# Output of a DFT surrogate

When amorphous Si43La34Sr23 oxide is calculated with an ML model of a learned potential, the density is 4.42 g/cm^3. We ran ML-r²SCAN+rVV10 with HSE06 band edges on ML MoSe2 contacted by IrO2(110) (remark: this method failed a lab check) and found that its electron barrier height is 1.53 eV. When the (Li_Zn + Zn_Li) defect complex in NaLiZn2As2 in I-42d (charge: 0) is calculated with ML-r2SCAN, the formation energy of a pair of neighbouring anti-site defects is 0.41 eV. When non-crystalline Se0.47Ge0.27As0.26 is calculated with ML-r²SCAN+D3 (remark: a learned potential made the glass), the form. energy is -0.07 eV/atom.